Surrogate-model predictions for known or invented materials (not first-principles results).

| formula | functional | ρ [g/cm3] |
|---|---|---|
| amorphous Sb26S74 | an ML model of a learned potential | 3.4 |